Values estimated by a neural network (not first-principles results).

Cs2Ni3S4 (space group P63/mmc), I on S's site by ML-hybrid DFT (HSE06) (remark: further charges may be stable) → transition level above valence band (+1/0) 1.06 eV
ZrSeS (space group P3m1, #156), vacant Zr site by ML-r2SCAN+rVV10 with HSE06 band edges (remark: further charges may be stable) → transition level above valence band (+1/0) 0.15 eV
ZrS₃ (zirconium trisulfide) (space group P2₁/m, #11), Cl-on-S substitution by ML-DD-RSH-CAM (remark: further charges may be stable) → transition level above valence band (+1/0) 2.11 eV
YNbO₄ (yttrium niobate) (space group I4₁/a, #88), interstitial H by ML-DD-RSH-CAM (remark: further charges may be stable) → transition level above valence band (+1/0) 4.74 eV
Hg₄BeSe₅ (space group I4̄, #82), Sb-on-Se substitution by ML-hybrid DFT (HSE06) (remark: further charges may be stable) → transition level above valence band (+1/0) 0.33 eV
ordered Cd₀.₇₅Zn₀.₂₅Se (space group P4̄3m, #215), Se-on-Zn antisite by ML-hybrid DFT (HSE06) (remark: further charges may be stable) → transition level above valence band (+1/0) 0.51 eV
Mg₂Ge (magnesium germanide) (space group Fm3̄m, #225), Sb-on-Ge substitution by ML-hybrid DFT (HSE06) (remark: further charges may be stable) → transition level above valence band (+1/0) 0.52 eV
orthorhombic inverse perovskite Ca₃SiO (space group Pnma, #62), vacant O site by ML-DD-RSH-CAM (remark: further charges may be stable) → transition level above valence band (+1/0) 0.18 eV
BeIn₂GeAs₄ (space group I4̄2m, #121), Al-on-Be substitution by ML-r2SCAN+rVV10 with HSE06 band edges (remark: further charges may be stable) → transition level above valence band (+1/0) 0.80 eV
ordered BeSn₀.₅Si₀.₅P₂ (space group I4̄, #82), Sn-on-Si antisite by ML-r2SCAN with HSE06 band edges (remark: further charges may be stable) → transition level above valence band (+1/0) 0.01 eV
ReICl₅O₄ (space group P4₁22, #91), interstitial Cl by ML-r2SCAN+rVV10 with HSE06 band edges (remark: further charges may be stable) → transition level above valence band (+1/0) 1.14 eV
TlAsS2 (space group C2/c), As on Tl's site by ML-r2SCAN with HSE06 band edges (remark: further charges may be stable) → transition level above valence band (+1/0) 0.97 eV
CaMgSi (calcium magnesium silicide) (space group Pnma, #62), In-on-Si substitution by ML-r2SCAN with HSE06 band edges (remark: further charges may be stable) → transition level above valence band (+1/0) 0.01 eV
ZnSnO₃ (zinc metastannate) (space group R3̄, #148), Li-on-Zn substitution by ML-DD-RSH-CAM (remark: further charges may be stable) → transition level above valence band (+1/0) 1.19 eV
Ca2WTeO8 (space group I-4), H on Te's site by ML-r2SCAN with HSE06 band edges (remark: further charges may be stable) → transition level above valence band (+1/0) 1.88 eV
La4N2Se3 (space group C2/c), As on Se's site by ML-hybrid DFT (HSE06) (remark: further charges may be stable) → transition level above valence band (+1/0) 0.78 eV
Al₂GeSe (space group I4̄2d, #122), Zn-on-Al substitution by ML-DD-RSH-CAM (remark: further charges may be stable) → transition level above valence band (+1/0) 0.25 eV
LaCuO₂ (space group R3̄m, #166), Co-on-Cu substitution by ML-DD-RSH-CAM (remark: further charges may be stable) → transition level above valence band (+1/0) 2.34 eV
GaSc3P4 (space group Pmn21), P on Sc's site by ML-r2SCAN with HSE06 band edges (remark: further charges may be stable) → transition level above valence band (+1/0) 0.68 eV
CdSiP2 (space group I-42d), P on Cd's site by ML-r2SCAN with HSE06 band edges (remark: further charges may be stable) → transition level above valence band (+1/0) 1.04 eV
HgZn2Se3 (space group Cc), Tm on Hg's site by ML-hybrid DFT (HSE06) (remark: further charges may be stable; 4f levels left out) → transition level above valence band (+1/0) 1.42 eV
MgCr₂Te₄ (space group Fd3̄m, #227), vacant Mg site by ML-hybrid DFT (HSE06) (remark: further charges may be stable) → transition level above valence band (+1/0) 0.06 eV
La2InGa3As6 (space group P42/mnm), As on Ga's site by ML-r2SCAN with HSE06 band edges (remark: further charges may be stable) → transition level above valence band (+1/0) 0.34 eV
diopside-type CaMgGe₂O₆, Cl-on-O substitution by ML-DD-RSH-CAM (remark: further charges may be stable) → transition level above valence band (+1/0) 5.80 eV
YWN3 (space group Cmcm), H on W's site by ML-r2SCAN with HSE06 band edges (remark: further charges may be stable) → transition level above valence band (+1/0) 1.66 eV
ScSe₂ (space group C2/m, #12), interstitial H by ML-hybrid DFT (HSE06) (remark: further charges may be stable) → transition level above valence band (+1/0) 0.89 eV
ordered Hg₀.₂₅Zn₀.₇₅Se (space group P4̄3m, #215), Se-on-Hg antisite by ML-DD-RSH-CAM (remark: further charges may be stable) → transition level above valence band (+1/0) 0.65 eV
antifluorite magnesium silicide, N-on-Si substitution by ML-r2SCAN with HSE06 band edges (remark: further charges may be stable) → transition level above valence band (+1/0) 0.46 eV
CaSc2HfO6 (space group R3), Sc on Ca's site by ML-hybrid DFT (HSE06) (remark: further charges may be stable) → transition level above valence band (+1/0) 5.55 eV
TiS3 (space group P21/m), P on S's site by ML-hybrid DFT (HSE06) (remark: further charges may be stable) → transition level above valence band (+1/0) 0.32 eV
Ag₂CdSiTeSe₃ (space group Cm, #8), Cl-on-Te substitution by ML-r2SCAN+rVV10 with HSE06 band edges (remark: further charges may be stable) → transition level above valence band (+1/0) 1.16 eV
Ca2V2O7 (space group C2/m), I on O's site by ML-r2SCAN with HSE06 band edges (remark: further charges may be stable) → transition level above valence band (+1/0) 3.30 eV